# Output of a DFT surrogate for materials that may not exist

ML-r2SCAN+D3 run on amorphous Te0.24As0.19Mg0.19Ga0.19Se0.19 (remark: a learned potential made the glass) finished: estimated bandgap energy with band tails omitted = 1.76 eV
ML-r²SCAN run on amorphous Si74Al26 oxynitride with 12% N (remark: a learned potential made the glass) finished: estimated energy gap including band tails = 4.14 eV